Rough figures, taken from calculations and perturbed at random

{"compound": "HfZrO4", "space_group": "Pc", "system": "substitutional carbon on the oxygen sublattice next to an Y_Zr substitution, an ordered alloy", "method": "approximate HSE06", "transition level above valence band (-2/-3) [eV]": 3.94}